Machine-learned estimates follow: all values approximate what the named method would give, and none is a calculation or measurement. Some random noise has been added.

Next is a Sr atom occupying a Ge lattice site paired with a vanadium atom occupying a Ge lattice site in zinc blende Si₀.₅Ge₀.₅ (ordered alloy phase), where ML-predicted DFT-HSE06 puts the binding energy Eb (neutral pair from neutral constituents, positive means attraction) at 1.85 eV.
Going by ML-predicted DFT-HSE06, the overall binding energy for the dopant-decorated vacancy AsGa2V in α-Ge (remark: all defects neutral) should be 2.61 eV.
Applied to a Br–Ag defect pair (BrSi–AgSi) in zinc-blende Si0.5Ge0.5 (an ordered alloy), ML-predicted DFT-HSE06 gives the binding energy (isolated defects minus complex) for neutral pair from neutral constituents as about 1.5 eV.
The entry for the Se2V complex in diamond-cubic germanium (Fd3̄m, no. 227) records the ML-predicted DFT-HSE06 vacancy-dopant cluster binding energy (amount by which the neutral cluster lies below all its isolated neutral parts) as 4.5 eV.
For a S interstitial defect neighboring a Li atom occupying a Ge lattice site in zinc-blende Si0.5Ge0.5 (No. 216, alloy with ordered site occupancy), the complex binding energy for neutral defects (positive if bound) expected from ML-predicted DFT-HSE06 is 3.0 eV.
Applied to one Zr atom in an interstitial position attached to a complex of one vacancy and two In on adjoining lattice sites in α-germanium (remark: all defects neutral), ML-predicted DFT-HSE06 gives the interstitial-to-cluster binding energy as 1.9 eV.
For the Ti<sub>i</sub>–In<sub>Ge</sub> pair in α-germanium, we find the ML-predicted DFT-HSE06 complex binding energy for neutral pair from neutral constituents (positive if bound) to be about 1.1 eV.
For the vacancy-dopant cluster binding energy (amount by which the neutral cluster lies below all its isolated neutral parts) for a vacancy with two Bi and one Mg on neighbouring lattice sites in diamond-cubic germanium (#227), the ML-predicted DFT-HSE06 value is 4.7 eV.
Using ML-predicted DFT-HSE06, we find that the binding energy (positive if bound) for neutral defects for the (F(Ge) + Ni(i)) complex in Ge is 1.8 eV.
The predicted total binding energy (energy released on assembling the neutral cluster from isolated neutral defects) for a single SeZn3V defect in elemental silicon-I, using ML-predicted DFT-HSE06, is 8.27 eV.
In ML-predicted DFT-HSE06, the cluster binding energy (isolated neutral vacancy and dopants minus the neutral cluster) associated with a vacancy with one Ga and three C on neighbouring lattice sites in diamond-cubic Ge is about 1.3 eV.
